ML estimates for possibly hypothetical materials (not simulated directly):

We ran ML-r2SCAN+rVV10 on CaAg2C2O6 [No. 147] and found that its longitudinal wave speed cL is 4.56 km s⁻¹. We ran ML-r2SCAN+rVV10 on ScCdAgCl6 [No. 163] and found that its effective hole mass for density of states calculations is 6.1 m_e. When RbBrO3 (rubidium bromate) [No. 5] is calculated with ML-r²SCAN, the longitudinal wave speed cL is 3.02 km s⁻¹. When TiV5Mn6 [Cmmm] is calculated with ML-r²SCAN, the ε2^inter(1.25 eV) is 22.7. We ran ML-r²SCAN on Sc2SnSi2 [Cmmm] and found that its reflectance at 633 nm is 57.4 %. We ran ML-r2SCAN+rVV10 shifted to the HSE06 gap on Na2AgAsS4 [P-1] and found that its direct-transition absorption coefficient α(589 nm) is 0.0 per μm. We ran ML-r2SCAN+rVV10 with HSE06 band edges on a film of CsAuCl3(112) on ScSiBi(110) [F-43m] and found that its barrier height for electrons going from ScSiBi to CsAuCl3 is -0.56 eV. When ZrSc3Na3Te8 [No. 166] is calculated with ML-r2SCAN shifted to the HSE06 gap, the energy at which direct absorption first reaches 10 per micrometre is 1.83 eV. When Fe7Co18AsIr6 [No. 51] is calculated with ML-r²SCAN, the DOS at EF is 0.553 per eV per atom. We ran ML-r2SCAN+rVV10 on Ti3Li4SiS11 [No. 14] and found that its crystallographic density Dx is 2.57 g/cc. When LaScBe2Ir2O8 [P21/m] is calculated with ML-r2SCAN and PBEsol+U, the refractive index anisotropy (Δn) is 0.190. We ran ML-r2SCAN+rVV10 on Y8SnP3Te4 [R-3m] and found that its ε2^inter(1 eV) is 3.35.